The numbers that follow are not calculations or measurements: all are machine-learned estimates of what the specified method would give. Some random noise has been added.

The energy of segregation (dopant at the optimal interface site minus dopant in the semiconductor) for magnesium substituting for Si at the interface of Si(110) with an overlayer of EuSi2 (remark: an idealized interface), according to ML-estimated r2SCAN, is about -3.3 eV.
The interface segregation energy (lowest-energy interface site minus semiconductor bulk site) for an interstitial sodium atom at the interface that SiGe3(001) forms with amorphous SiO2 (remark: an idealized interface; a learned potential made the glass), according to ML-estimated r2SCAN, is -3.19 eV.
Density functional theory with ML-estimated r²SCAN+rVV10 puts the separation energy per unit area (after relaxation, impurity kept on the side that minimizes the energy) for the Rh(001)/MoN(10-11) interface after the addition of 1.3e15 oxygen atoms per square centimetre (remark: this method has passed no lab check, and failed one on pairs that react) at 3.2 J/m^2.
Turning to the C$_{i}$-Mn$_{Ge}$ complex in Ge, the ML-estimated HSE06 binding energy E$_b$ (neutral pair from neutral constituents, energy cost of separating the pair) amounts to about 2.9 eV.
Result for tetragonal zirconia-structured HfO2(001) covered first with phosphorus at a coverage of 1/2 ML and then with Ta(110) (remark: this method failed a lab check: a work of adhesion's change between two substrates), ML-estimated r²SCAN+rVV10 level, relaxed work of separation (cost per unit area of detaching the film, with the impurity on the more favourable face): 0.4 J/m^2.
For Mg at a substitutional site complexed with O at a substitutional site in diamond cubic Si (Fd-3m), the complex binding energy (neutral pair from neutral constituents, positive = bound) at the ML-estimated HSE06 level of theory is 2.9 eV.
For the Co(0001)/Y2SiO5(-111) interface with an amount of nitrogen equivalent to 0.19 ML (remark: not checked against measurements), the relaxed separation work at the ML-estimated r2SCAN level of theory is 0.8 J/m^2.
The ML-estimated r2SCAN data give the work of separation (relaxed separated slabs minus the joined interface, per unit area, with the impurity on its preferred side) for the Mg(0001)/Mo2C(111) junction incorporating carbon at a coverage of 1.08 ML (remark: not checked against measurements) as 2.3 J/m^2.
The ML-estimated r2SCAN prediction for the interfacial dopant segregation energy of an interface between Lu (hcp) and Si(110) containing one nickel atom in an interstitial position (remark: an idealized interface) is -1.5 eV.
For the (Li<sub>i</sub> + Nb<sub>i</sub>) complex in Ge, the E<sub>b</sub> (positive if bound) for neutral defects expected from ML-estimated HSE06 is 0.8 eV.
For a layer of Zn(0001) on a substrate of W-terminated WC(0001) with 7.8 atoms of fluorine per square nanometre sandwiched between them (remark: not checked against measurements), the separation energy per unit area (after relaxation, impurity kept on the side that minimizes the energy) at the ML-estimated r2SCAN level of theory is 0.6 J/m^2.
The ML-estimated r2SCAN result for the interface segregation energy of boron on a host lattice site at the interface between SrSi and Si(110) (remark: an idealized interface) is -0.58 eV.
ML-estimated r²SCAN+rVV10 relaxed separation work for MoSi2(001) coated with Cu(001), with 1/4 ML of boron at the boundary (remark: this method has passed no lab check, and failed one on pairs that react): about 3.3 J/m^2.
Applied to a vacancy of Se next to Si on Se's site in 2H-WSe2 (P63/mmc), ML-estimated HSE06 gives the Eb (neutral pair from neutral constituents, positive if bound) as about 0.5 eV.
